Machine-learned estimates follow: all values approximate what the named method would give, and none is a calculation or measurement. Some random noise has been added.

Based on ML-estimated r2SCAN, the relaxed work of separation (cost per unit area of detaching the film, with the impurity on the more favourable face) for rock salt-type NaCl(110) coated with Nb(110), with Cl impurities at 4.6e14 cm⁻² at the boundary (remark: not checked against measurements) is estimated at 0.2 J/m2.
With exchange and correlation described by ML-estimated r2SCAN+rVV10, the impurity-modified work of separation for the Mg(0001)-on-LaB6(111) (calcium hexaboride structure) interface carrying S at 8.4 atoms per nm² (remark: this method has passed no lab check, and failed one on pairs that react) is 0.47 J/m2.
System: Ni(001) deposited over S at an areal density of 12.4 nm^-2 on TiN(001) (rock salt structure) (remark: not checked against measurements); functional: ML-estimated r2SCAN; interfacial work of separation: 1.0 J/m².
We consider the TiN(001)/Mo-ended A15-type Mo3Si(110) interface after the addition of F at a coverage of 0.21 ML (remark: not checked against measurements), for which the ML-estimated r2SCAN work of separation (relaxed, with the impurity staying on whichever surface gives the lower energy) is 0.83 J/m².
Here the work of separation after relaxation for an interface holding 13.1 H atoms per square nanometre between In(101) and MnP-type NiSi(011) (remark: this method has passed no lab check, and failed one on pairs that react) is given by ML-estimated r2SCAN+rVV10 as 0.46 J/m2.
System: the Ce(001)/anti-CdI2-type Ta2C(01-12) junction incorporating a sheet density of 4.4e14 O atoms per cm² (remark: this method has passed no lab check, and failed one on pairs that react); functional: ML-estimated r2SCAN+rVV10; relaxed adhesion energy (work per area to split the interface, minimized over which surface keeps the impurity): 3.1 J/m2.
The entry for the Ni(111)/rock salt-type TaN(001) interface with F impurities at 1.1e15 cm⁻² (remark: not checked against measurements) records the ML-estimated r2SCAN interfacial work of separation (both surfaces relaxed, impurity retained by the one that binds it more strongly) as 0.29 J/m².
Based on ML-estimated r2SCAN+rVV10, the interfacial work of separation (both surfaces relaxed, impurity retained by the one that binds it more strongly) for a layer of TiN(001) on a substrate of N-ended TaN(10-12) (tungsten carbide structure) with 14.0 atoms of N per square nanometre sandwiched between them (remark: this method has passed no lab check, and failed one on pairs that react) is estimated at about 0.4 J/m2.
System: the Fe(110)/rock salt-type CaO(001) interface after the addition of a sheet density of 1.2e15 O atoms per cm² (remark: this method failed a lab check: a work of adhesion's change between two substrates); functional: ML-estimated r2SCAN+rVV10; relaxed interfacial work of separation: 0.60 J/m2.
Estimated work of adhesion (energy per area to part the interface into relaxed surfaces, leaving the impurity where the energy is lower) for CuAl2-type Ni2B(112) coated with Au(001), with 14.2 atoms of Zr per square nanometre at the boundary (remark: this method has passed no lab check, and failed one on pairs that react) (ML-estimated r2SCAN+rVV10): 4.81 J/m².
We consider Al3Sc(111) deposited over Cr at 5.9 atoms per nm² on C54-type TiSi2(111) (remark: not checked against measurements), for which the ML-estimated r2SCAN work of separation after relaxation is 2.98 J/m2.
Using ML-estimated r2SCAN, we find that the work of separation (relaxed separated slabs minus the joined interface, per unit area, with the impurity on its preferred side) for an interface holding a sheet density of 6.8e14 B atoms per cm² between Cu(111) and rock salt-type ZrN(110) (remark: not checked against measurements) is about 2.6 J/m2.
The relaxed work of adhesion for a film of Nb(110) on anti-CdI2-type Ta2C(01-11) with a sheet density of 9.2e14 Mn atoms per cm² at the interface (remark: not checked against measurements), according to ML-estimated r2SCAN, is 4.6 J/m².
In this work, the relaxed separation work for the Fe(110)/MoB(112) (α-MoB structure) interface after the addition of 1.3e15 C atoms per square centimetre (remark: this method has passed no lab check, and failed one on pairs that react) at the ML-estimated r2SCAN+rVV10 level is 2.64 J/m².
